A fitted model's guesses for known or invented materials

We ran ML-r²SCANh on KScBiPtO8 (P-1) and found that its ΔEf is -1.38 eV atom⁻¹. We ran ML-r²SCAN on ordered AcWBr0.5Cl0.5O4 (P-1) and found that its ΔEf is -2.85 eV atom⁻¹. We ran ML-r²SCAN on Al9 Pd3 Pt1 Sr2 Y3 (R-3m) and found that its ΔEf is -0.75 eV atom⁻¹. When Br6 Fr2 Mn1 (P2_1/c) is calculated with ML-r²SCAN+U+rVV10, the ΔEf is -1.32 eV atom⁻¹. We ran ML-r²SCAN on ordered Ti2Ga0.5Al0.5 (P4/mmm) and found that its ΔEf is -0.35 eV atom⁻¹. We ran ML-r²SCAN on In4 Pt5 Zr1 (P4/mmm) and found that its ΔEf is -0.66 eV atom⁻¹. We ran ML-r²SCAN on Ag1 Al3 Au5 In1 (Immm) and found that its ΔEf is -0.25 eV atom⁻¹. When Cr2Al3 (P4132) is calculated with ML-r²SCAN, the ΔEf is -0.09 eV atom⁻¹.